Machine-learning estimates, not calculations

Crystal & Space group & Case & Method & Result \\
\hline
zinc-blende GaAs & F-43m & Si_Ga substitutional defect adjacent to the Ti-on-Ga substitution & ML-estimated HSE06 & binding energy (positive if they attract) (Si_Ga(+1) + Ti_Ga(+1) → Si_Ga–Ti_Ga(+2)) -0.28 eV \\
wurtzite AlN & P63mc & Si_N-Cl_i complex & surrogate HSE06 & pair binding energy (Si_N(-1) + Cl_i(+1) → Si_N–Cl_i(0)) 2.1 eV \\